Compound & Symmetry & Functional & Estimated bandgap [eV] \\
\hline
tetragonal Ag₄ScF₁₀ & No. 87 & ML-r2SCAN & 0.00 \\